Wherever a method is named below, the value is a machine-learned estimate of what it would give, not a calculation or measurement. Some random noise has been added.

[estimated r2SCAN] The work of adhesion (energy per area to part the interface into relaxed surfaces, leaving the impurity where the energy is lower) for Sn(100)/TaN(110) (rock salt type) with 4.9e14 nitrogen atoms per square centimetre between film and substrate (remark: not checked against measurements) is 0.2 J/m^2.
With exchange and correlation described by estimated r2SCAN+rVV10, the work of separation (relaxed separated slabs minus the joined interface, per unit area, with the impurity on its preferred side) for an overlayer of Ru(0001) on tugarinovite-type MoO2(010) with hydrogen at a dose of 2.5e14 cm^-2 at the buried interface (remark: this method has passed no lab check, and failed one on pairs that react) is 2.04 J/m^2.
For Cr(110) in contact with N-terminated antiperovskite-type Ti3AlN(001) across an interface containing 3.0 atoms of chromium per square nanometre (remark: not checked against measurements), the relaxed film-substrate work of separation expected from estimated r2SCAN is 3.92 J/m^2.
Estimated r2SCAN+rVV10 puts the work of separation for a layer of Nb(110) on a substrate of Ta-terminated CuAl2-type Ta2B(001) with fluorine at a coverage of 0.44 ML sandwiched between them (remark: this method has passed no lab check, and failed one on pairs that react) at 2.6 J/m^2.
Applied to the Cu(001)/HfO2(110) (polar orthorhombic hafnia type) boundary decorated with oxygen at a dose of 1.1e15 cm^-2 (remark: not checked against measurements), estimated r2SCAN gives the relaxed interfacial work of separation as 1.41 J/m^2.
In the case of the W(110)/C-terminated ζ-Fe2N-type W2C(110) interface after the addition of a sheet density of 6.3e14 boron atoms per cm² (remark: this method has passed no lab check, and failed one on pairs that react), the relaxed separation work (lower of the values for leaving the impurity on the film or on the substrate) from estimated r2SCAN+rVV10 is about 4.1 J/m^2.
The short answer is that the estimated r2SCAN relaxed adhesion energy (work per area to split the interface, minimized over which surface keeps the impurity) for A-type sesquioxide-type La2O3(0001) covered first with a sheet density of 5.6e14 carbon atoms per cm² and then with Pd(111) (remark: not checked against measurements) is 1.22 J/m^2.
Going by estimated r2SCAN, the work of adhesion (energy per area to part the interface into relaxed surfaces, leaving the impurity where the energy is lower) for a film of Al(111) on B-terminated aluminium diboride-type AlB2(0001) with chlorine at a coverage of 0.69 ML at the interface (remark: not checked against measurements) should be 0.07 J/m^2.
Estimated r2SCAN | the Pt(111)/fluorite-type CeO2(111) stack with a sheet density of 6.7e14 sulfur atoms per cm² between the layers (remark: not checked against measurements) | relaxed work of separation (cost per unit area of detaching the film, with the impurity on the more favourable face) | 0.0 J/m^2
We consider the Ag(111)/pseudobrookite-type Ta3N5(110) boundary decorated with sulfur at a coverage of 0.81 ML (remark: this method failed its lab check), for which the estimated r2SCAN+rVV10 relaxed film-substrate work of separation is about 0.9 J/m^2.
